Machine-learning estimates, not calculations

At the ML-predicted r2SCAN+rVV10 level, R-3m B13C2(0001) on P4/nmm NdOBr(001) (remark: this method failed a lab check: work of separation) shows a work of separation W_sep of 0.43 J m⁻². At the ML-predicted r2SCAN+rVV10 level, a tetragonal Co2B (101)/orthorhombic BaH2 (001) junction (remark: this method failed a lab check: work of separation) shows a work of separation W_sep of 1.51 J m⁻². At the ML-predicted r2SCAN+rVV10 level, Fe (110) in contact with X1 oxyorthosilicate-structured La2SiO5 (−101) (remark: this method failed a lab check: a work of adhesion's change between two substrates) shows a work of separation W_sep of 1.34 J m⁻². According to ML-predicted r2SCAN+rVV10, a hexagonal K3Bi (0001)/trigonal SrSb2O6 (11-20) junction has a work of separation W_sep of 0.84 J m⁻². According to ML-predicted r2SCAN+rVV10, a cubic Fe4N (111)/hexagonal BaNiO3 (10-10) junction (remark: this method failed a lab check: work of separation) has a work of separation W_sep of 1.55 J m⁻². At the ML-predicted r2SCAN+rVV10 level, a face-centered cubic Ni (100)/tetragonal Sn (110) junction shows a work of separation W_sep of 2.91 J m⁻². At the ML-predicted r2SCAN+rVV10 level, a trigonal ZrSe2 (0001)/cubic Ar (110) junction shows a work of separation W_sep of 0.13 J m⁻². At the ML-predicted r2SCAN+rVV10 level, a cubic TiN (100)/tetragonal W2B (101) junction shows a work of separation W_sep of 2.61 J m⁻². According to ML-predicted r2SCAN+rVV10, I4/mmm Rb2HgO2(001) on R-3m NaYS2(0001) has a work of separation W_sep of 0.74 J m⁻². At the ML-predicted r2SCAN+rVV10 level, an orthorhombic Ni3B (010)/TiO2 (112) (I41/amd) junction (remark: this method failed a lab check: work of separation) shows a work of separation W_sep of 1.35 J m⁻². At the ML-predicted r2SCAN+rVV10 level, P63/mmc Cd(0001) on P21212 Pd7Se4(110) shows a work of separation W_sep of 1.93 J m⁻². At the ML-predicted r2SCAN+rVV10 level, R-3m B(10-11) on Cmcm SnSe(010) shows a work of separation W_sep of 1.69 J m⁻². According to ML-predicted r2SCAN+rVV10, a monoclinic Hf2Te (001)/tetragonal SrNb4O6 (001) junction has a work of separation W_sep of 0.97 J m⁻². At the ML-predicted r2SCAN+rVV10 level, a tetragonal AlGaAs2 (100) [zincblende (110)]/orthorhombic InS (100) junction shows a work of separation W_sep of 1.04 J m⁻². According to ML-predicted r2SCAN+rVV10, a cubic MnS (100)/monoclinic TaON (100) junction has a work of separation W_sep of 1.15 J m⁻². At the ML-predicted r2SCAN+rVV10 level, a cubic ScS (100)/enargite Cu3AsS4 (010) junction (remark: this method failed a lab check: work of separation) shows a work of separation W_sep of 1.54 J m⁻². According to ML-predicted r2SCAN+rVV10, a hexagonal LiPd (10-10)/cubic RbCaF3 (100) junction (remark: this method failed a lab check: work of separation) has a work of separation W_sep of 0.81 J m⁻². According to ML-predicted r2SCAN+rVV10, a cubic LaRh2 (111)/trigonal Ti3O (10-10) junction has a work of separation W_sep of 3.15 J m⁻². At the ML-predicted r2SCAN+rVV10 level, a cubic Laves phase YPt2 (100)/hexagonal PtSb (10-10) junction shows a work of separation W_sep of 2.47 J m⁻². At the ML-predicted r2SCAN+rVV10 level, an orthorhombic Co2Si (001)/tetragonal TiSb2 (110) junction shows a work of separation W_sep of 2.86 J m⁻². At the ML-predicted r2SCAN+rVV10 level, a cubic Sr3SnO (110)/hexagonal Co (10-10) junction shows a work of separation W_sep of 1.68 J m⁻². According to ML-predicted r2SCAN+rVV10, a hexagonal NbN (10-10)/hexagonal Ti (10-11) junction has a work of separation W_sep of 4.55 J m⁻². At the ML-predicted r2SCAN+rVV10 level, I4/mmm MoSi2(001) on R-3m Bi2Te2Se(0001) (remark: this method failed a lab check: work of separation) shows a work of separation W_sep of 0.53 J m⁻². According to ML-predicted r2SCAN+rVV10, an AlB2-type YSi2 (10-11)/δ-Ni2Si (100) junction has a work of separation W_sep of 3.01 J m⁻². At the ML-predicted r2SCAN+rVV10 level, TiAl (101) in contact with CuAl2-structured Ta2B (101) (remark: this method has passed no lab check, and failed one on pairs that react) shows a work of separation W_sep of 3.94 J m⁻². At the ML-predicted r2SCAN+rVV10 level, a cubic ScS (100)/tetragonal Zn3P2 (001) junction (remark: this method failed a lab check: work of separation) shows a work of separation W_sep of 0.5 J m⁻². According to ML-predicted r2SCAN+rVV10, an orthorhombic Y3Ge4 (001)/tetragonal TlInSe2 (100) junction (remark: this method failed a lab check: work of separation) has a work of separation W_sep of 0.87 J m⁻². At the ML-predicted r2SCAN+rVV10 level, a rock-salt GdSb (100)/hexagonal GaN (10-10) junction (remark: this method failed a lab check: work of separation) shows a work of separation W_sep of 1.56 J m⁻². At the ML-predicted r2SCAN+rVV10 level, a fcc Cu (111)/rhombohedral YI3 (0001) junction (remark: this method failed a lab check: work of separation) shows a work of separation W_sep of 0.36 J m⁻². According to ML-predicted r2SCAN+rVV10, a cubic LaPd3 (110)/cubic BaSnO3 (100) junction (remark: this method failed a lab check: work of separation) has a work of separation W_sep of 2.4 J m⁻². According to ML-predicted r2SCAN+rVV10, P6/mmm TiB2(0001) on Pm-3m TaIr3(111) has a work of separation W_sep of 6.06 J m⁻². According to ML-predicted r2SCAN+rVV10, an orthorhombic KCuO2 (110)/antifluorite Li2O (111) junction has a work of separation W_sep of 0.57 J m⁻².